{"compound": "amorphous Zr0.55Mg0.39P0.06O1.64", "method": "ML-r2SCAN+rVV10", "remark": "a learned potential made the glass", "ρ [g/cc]": 4.5}